Properties predicted by machine learning for materials that may not exist.

Within ML-r2SCAN, amorphous (TeO2)0.611(Y2O3)0.201(Ta2O5)0.188 (remark: a learned potential made the glass) is found to have a ΔEf of -2.45 eV atom⁻¹.
Within ML-r2SCAN, amorphous (La2O3)0.467(SiO2)0.361(Y2O3)0.172 (remark: a learned potential made the glass) is found to have a ΔEf of -3.47 eV atom⁻¹.
amorphous Ga14Si9Se77 was studied in ML-r2SCAN+D3 (remark: a learned potential made the glass), where its ΔEf equals -0.25 eV atom⁻¹.
Within ML-r2SCAN, amorphous (SiO2)0.718(La2O3)0.186(Al2O3)0.096 (remark: a learned potential made the glass) is found to have a ΔEf of -3.21 eV atom⁻¹.
Within ML-r2SCAN, amorphous Si0.78La0.22O1.194N0.464 (remark: a learned potential made the glass) is found to have a ΔEf of -2.52 eV atom⁻¹.
Within ML-r2SCAN+D3, amorphous Ge21Si66As13 (remark: a learned potential made the glass) is found to have a ΔEf of -0.37 eV atom⁻¹.
amorphous As17Se22S61 was studied in ML-r2SCAN+D3 (remark: a learned potential made the glass), where its ΔEf equals 0.04 eV atom⁻¹.
Within ML-r2SCAN+D3, amorphous As43S57 (remark: a learned potential made the glass) is found to have a ΔEf of -0.03 eV atom⁻¹.
amorphous Si0.83La0.17O1.166N0.5 was studied in ML-r2SCAN (remark: a learned potential made the glass), where its ΔEf equals -2.42 eV atom⁻¹.
Within ML-r2SCAN, a-Si₀.₄₄La₀.₃₃Sr₀.₂₃Ox (remark: a learned potential made the glass) is found to have a ΔEf of -3.34 eV atom⁻¹.
amorphous Si13As29Sb14Te17Se27 was studied in ML-r2SCAN+D3 (remark: a learned potential made the glass), where its ΔEf equals -0.07 eV atom⁻¹.
Within ML-r2SCAN+D3, amorphous Ge41As16S43 (remark: a learned potential made the glass) is found to have a ΔEf of -0.11 eV atom⁻¹.
Within ML-r2SCAN, amorphous (GeO2)0.63(Y2O3)0.233(Ta2O5)0.137 (remark: a learned potential made the glass) is found to have a ΔEf of -2.82 eV atom⁻¹.
Within ML-r2SCAN+D3, amorphous As33Si15Ge8S34Te10 (remark: a learned potential made the glass) is found to have a ΔEf of -0.20 eV atom⁻¹.
Within ML-r2SCAN+D3, amorphous Ga8Ge23Te27Se42 (remark: a learned potential made the glass) is found to have a ΔEf of -0.16 eV atom⁻¹.
Within ML-r2SCAN+D3, amorphous Ga12Sb30S58 (remark: a learned potential made the glass) is found to have a ΔEf of -0.33 eV atom⁻¹.
Within ML-r2SCAN+D3, amorphous Si12As34Se54 (remark: a learned potential made the glass) is found to have a ΔEf of -0.14 eV atom⁻¹.
Within ML-r2SCAN+D3, amorphous Ge5Si28As49Se18 (remark: a learned potential made the glass) is found to have a ΔEf of -0.08 eV atom⁻¹.
Within ML-r2SCAN+D3, amorphous Ga17Sb6Se77 (remark: a learned potential made the glass) is found to have a ΔEf of -0.21 eV atom⁻¹.
Within ML-r2SCAN, amorphous Al0.78Si0.22O0.908N0.468 (remark: a learned potential made the glass) is found to have a ΔEf of -2.38 eV atom⁻¹.
amorphous Si0.82Ta0.18O1.443N0.431 was studied in ML-r2SCAN (remark: a learned potential made the glass), where its ΔEf equals -2.39 eV atom⁻¹.
Within ML-r2SCAN+D3, amorphous Ge26Ta65Se9 (remark: a learned potential made the glass) is found to have a ΔEf of -1.48 eV atom⁻¹.
Within ML-r2SCAN+D3, amorphous Si31Se69 (remark: a learned potential made the glass) is found to have a ΔEf of -0.37 eV atom⁻¹.
amorphous As20Sb15Ga14Se37Te14 was studied in ML-r2SCAN+D3 (remark: a learned potential made the glass), where its ΔEf equals -0.20 eV atom⁻¹.